Surrogate-model predictions for materials that may not exist (not calculations)

Zr on AlGaSb2(001) | ML-r2SCAN | interfacial energy γ -0.66 J m⁻²
diamond(110) contacted by Zr₂Pd | ML-r2SCAN | interfacial energy γ 2.77 J m⁻²